Output of a DFT surrogate for possibly hypothetical materials

| Crystal | Space group | System | Functional | Formation energy E_f [eV] |
|---|---|---|---|---|
| Y₂Fe₈Os₃Be₆ | R-3m | V_Os⁰ defect, μ_Os at the Os-rich limit | ML-DFT (r2SCAN) | 2.0 |
| Y₃CdO₆ | P-1 | V_O⁰ defect, μ_O at the O-rich limit | ML-DFT (r2SCAN) | 0.2 |
| Li₃Si₆P₂NO₉ | P2₁/c | V_N⁰ defect, μ_N at the N-rich limit | ML-DFT (r2SCAN) | 5.5 |
| TaCoRuGa | F-43m | neutral Ru vacancy, Ru-rich | ML-DFT (r2SCAN) | 1.5 |
| Li8CuO6 | P-1 | neutral O vacancy, O-rich | ML-DFT (r2SCAN) | 1.5 |
| La₂Ag₄InGa₃ | Imma | V_Ga⁰ defect, μ_Ga at the Ga-rich limit | ML-DFT (r2SCAN) | 1.4 |
| CsCd6Ga3Sb4S9 | Cmc21 | neutral S vacancy, S-rich | ML-DFT (r2SCAN) | 2.5 |
| BaCeN₂ | R-3m | V_N⁰ defect, μ_N at the N-rich limit | ML-DFT (r2SCAN) | 1.9 |